Estimates for ideal, clean interfaces

At the surrogate r2SCAN+rVV10 level, trigonal Ni₂In₃(101̄0)/cubic FeNi₃(100) shows a work of separation of 3.5 J m⁻².

According to surrogate r2SCAN+rVV10, Fm-3m Rh(100) on I4/mcm Co2B(211) has a work of separation of 4.94 J m⁻².

According to surrogate r2SCAN+rVV10, Cc Ga2Se3(010) on R-3m KLaO2(0001) has a work of separation of 0.26 J m⁻².

According to surrogate r2SCAN+rVV10, tetragonal Ti₅Se₄(100)/D022 NbGa₃(101) has a work of separation of 1.38 J m⁻².

At the surrogate r2SCAN+rVV10 level, orthorhombic P₂O₅(100)/cubic Rb₂Te(110) shows a work of separation of 0.32 J m⁻².

According to surrogate r2SCAN+rVV10, SnSe(010) [Cmcm]/hexagonal perovskite Ba₅Nb₄O₁₅(0001) has a work of separation of 0.44 J m⁻².

At the surrogate r2SCAN+rVV10 level, orthorhombic CaAg(010)/CsCl-type LiTl(100) shows a work of separation of 1.2 J m⁻².

At the surrogate r2SCAN+rVV10 level, A15 Nb₃Te(100)/tetragonal Ca₄Sb₂O(001) (remark: this method failed a lab check: work of separation) shows a work of separation of 1.31 J m⁻².

According to surrogate r2SCAN+rVV10, CsCl-type NdCd(110)/columbite CaNb₂O₆(010) (remark: this method failed a lab check: work of separation) has a work of separation of 1.56 J m⁻².

According to surrogate r2SCAN+rVV10, tetragonal W₅Si₃(100)/rhombohedral BaSnF₆(112̄0) (remark: this method failed a lab check: work of separation) has a work of separation of 0.83 J m⁻².

According to surrogate r2SCAN+rVV10, fcc Rh(110)/orthorhombic GeSe(100) (remark: this method failed a lab check: work of separation) has a work of separation of 3.01 J m⁻².

According to surrogate r2SCAN+rVV10, orthorhombic TiSi(110)/tetragonal InGaAs₂(100) [zincblende (110)] (remark: this method failed a lab check: work of separation) has a work of separation of 1.45 J m⁻².

At the surrogate r2SCAN+rVV10 level, hexagonal TiB₂(101̄2)/α-Mg₃Sb₂(101̄1) (remark: this method failed a lab check: work of separation) shows a work of separation of 1.85 J m⁻².

According to surrogate r2SCAN+rVV10, Im-3m Mo(100) on Pnma Pd3B(110) has a work of separation of 4.06 J m⁻².

According to surrogate r2SCAN+rVV10, cubic LiZn(111)/cubic ScPd₃(111) has a work of separation of 2.19 J m⁻².

At the surrogate r2SCAN+rVV10 level, tetragonal SrGa₄(112)/cubic PbTiO₃(100) (remark: this method failed a lab check: work of separation) shows a work of separation of 1.01 J m⁻².

At the surrogate r2SCAN+rVV10 level, rhombohedral Bi₄Se₃(0001)/fcc Rh(111) shows a work of separation of 1.69 J m⁻².

At the surrogate r2SCAN+rVV10 level, Pm-3m Ti3AlN(100) on P63/mmc V2AlC(0001) shows a work of separation of 4.06 J m⁻².

According to surrogate r2SCAN+rVV10, a Ca(111)/B-terminated AlB₂(0001) stack (remark: this method has passed no lab check, and failed one on pairs that react) has a work of separation of 3.09 J m⁻².

According to surrogate r2SCAN+rVV10, rhombohedral Y₆WO₁₂(101̄1)/PbFCl-type LaSF(001) has a work of separation of 1.08 J m⁻².

According to surrogate r2SCAN+rVV10, a Bi(0001)/α-silicon nitride-type Si₃N₄(101̄0) stack (remark: this method failed its lab check) has a work of separation of 0.66 J m⁻².

According to surrogate r2SCAN+rVV10, a Re(0001)/KBr(110) stack (remark: this method failed a lab check: a work of adhesion's change between two substrates) has a work of separation of 0.48 J m⁻².

At the surrogate r2SCAN+rVV10 level, L12 CuAu₃(100)/tetragonal Ni₃P(110) shows a work of separation of 2.61 J m⁻².

At the surrogate r2SCAN+rVV10 level, Fm-3m TiC(100) on I4/mcm W5Si3(100) shows a work of separation of 2.17 J m⁻².